Wherever a method is named below, the value is a machine-learned estimate of what it would give, not a calculation or measurement. Some random noise has been added.

For an interstitial cobalt atom at the interface of Ga (α-gallium) on Si(110) (remark: an idealized interface), the segregation energy per dopant atom at the ML-predicted r²SCAN level of theory is -2.54 eV.
With the ML-predicted r²SCAN functional, the energy of segregation (dopant at the optimal interface site minus dopant in the semiconductor) for RhBi on Si(100) with an extra carbon atom between lattice sites at the interface (remark: an idealized interface) works out to -2.0 eV.
ML-predicted r²SCAN predicts the interface segregation energy (lowest-energy interface site minus semiconductor bulk site) for sulfur at an interstitial site at the boundary between Ge(100) and a film of TiZrO4 (remark: an idealized interface; a learned potential made the glass) to be -1.4 eV.
We consider an interstitial boron atom where Zr2Cu meets Si(100) (remark: an idealized interface), for which the ML-predicted r²SCAN interfacial segregation energy (energy at the preferred interface site, taking the semiconductor interior as zero) is -4.4 eV.
What does ML-predicted r²SCAN give for the segregation energy per atom (most stable interface position minus a position inside the semiconductor) of the oxygen interstitial at an interface site in the NiSi/Ge(100) stack (remark: an idealized interface)? -0.78 eV.
[ML-predicted r²SCAN] The segregation energy for the molybdenum interstitial at the interface of Re2P (relaxed from COD 9009204) on Si(100) (remark: an idealized interface) is -3.0 eV.
For the segregation energy (negative when the best interface site is more stable than a site inside the semiconductor) for a single arsenic atom replacing Si at the interface that Si(110) forms with Re (remark: an idealized interface), the ML-predicted r²SCAN value is -0.52 eV.
The ML-predicted r²SCAN data give the segregation energy (dopant energy at the best interface site minus that inside the semiconductor) for interstitial oxygen at the plane of contact between NiGe and Si(110) (remark: an idealized interface) as -0.4 eV.
The ML-predicted r²SCAN interface segregation energy for a single arsenic atom replacing Si at the plane of contact between Nb (bcc) and SiGe(100) (remark: an idealized interface) is -0.8 eV.
Turning to the S_i defect at the Ge(111) face beneath a layer of Al (remark: an idealized interface), the ML-predicted r²SCAN interface segregation energy (lowest-energy interface site minus semiconductor bulk site) amounts to about -2.3 eV.
This section concerns the Fe_i defect located at the Si(111)/Li boundary (remark: an idealized interface), whose segregation energy per atom (most stable interface position minus a position inside the semiconductor) in ML-predicted r²SCAN is -1.2 eV.
In the ML-predicted r²SCAN description of the Mo_i defect at the NbCr2/Si(100) interface (remark: an idealized interface), the best-site segregation energy (interface minus semiconductor interior) is -3.6 eV.
ML-predicted r²SCAN predicts the minimum segregation energy (interface minus semiconductor interior, at the most favourable site) for an extra tungsten atom between lattice sites placed at the IrGe-on-Ge(110) interface (remark: an idealized interface) to be -3.2 eV.
For substitutional aluminum on the Si site at the SiO2/Si(100) interface (remark: an idealized interface; a learned potential made the glass), the dopant segregation energy (best interface site relative to the semiconductor interior, negative if the interface is preferred) expected from ML-predicted r²SCAN is about -1.2 eV.
For interstitial lithium placed at the WC-on-Si(100) interface (remark: an idealized interface), ML-predicted r²SCAN gives the dopant segregation energy (best interface site relative to the semiconductor interior, negative if the interface is preferred) as -0.08 eV.
